# Approximate values from a learned model for materials that may not exist (not calculations)

ML-DFT-r2SCAN predicts that SrNiSn (Pnma) (remark: without LO-TO splitting) has a highest Γ-point phonon frequency of 200 cm⁻¹.